Surrogate-model predictions

crystal & space group & case & method & result \\
\hline
wurtzite ZnO & - & C_Zn-Si_O pair & ML-estimated HSE06 & binding energy (positive if they attract) (C_Zn(+2) + Si_O(+2) → C_Zn–Si_O(+4)) 1.22 eV \\
HfZrO4 & Pc & B substituting for Hf immediately neighbouring the Re_Zr substitutional defect, an ordered alloy & ML-estimated HSE06 & energy gain upon B_Hf(-1) + Re_Zr(-2) → B_Hf–Re_Zr(-3) 0.16 eV \\
hafnon, HfSiO4 & - & single Ag atom replacing Si and F on the O sublattice on neighbouring sites & ML-HSE06 & binding energy of the 0 complex 1.71 eV \\
zinc-blende ZnTe & - & In-on-Zn substitution immediately neighbouring an interstitial F atom & ML-predicted HSE06 & charge-neutral pair binding energy 2.53 eV \\
alpha-quartz SiO₂ & P3₂21, No. 154 & vanadium interstitial complexed with a K dopant on a Si site & surrogate HSE06 & binding energy of the complex (neutral pair from neutral constituents, > 0 is attractive) 7.92 eV \\
A-type La2O3 & - & C_O-Fe_La complex & estimated HSE06 & binding energy (Fermi level at mid-gap) 2.56 eV \\
C-type Sc2O3 & - & nearest-neighbor pair of a hydrogen atom at an interstitial site and selenium substituting for oxygen & ML-predicted HSE06 & energy gain upon Se_O(+2) + H_i(+1) → Se_O–H_i(+3) -0.19 eV \\
3C-SiC & - & Al_Si-Pt_C pair & ML-estimated HSE06 & binding energy of the complex formed via Al_Si(-1) + Pt_C(0) → Al_Si–Pt_C(-1) 0.51 eV \\
beta-Ga2O3 & C2/m & nearest-neighbour configuration of an empty Ga lattice site and a vacancy left by a missing Ga atom & ML-HSE06 & binding energy (attraction positive) for v_Ga(-1) + v_Ga(+1) → v_Ga–v_Ga(0) 1.35 eV \\
monoclinic HfO2 & - & W on the Hf sublattice adjacent to C at an interstitial site & ML-estimated HSE06 & charge-neutral pair binding energy 1.47 eV \\
germanium & - & Cl atom occupying a Ge site next to interstitial H & surrogate HSE06 & charge-conserving binding energy for Cl_Ge(+1) + H_i(-1) → Cl_Ge–H_i(0) 1.89 eV \\
BN & F-43m & substitutional Se on the N sublattice next to a K interstitial & estimated HSE06 & binding energy (positive if they attract) (Se_N(+1) + K_i(+1) → Se_N–K_i(+2)) -0.85 eV \\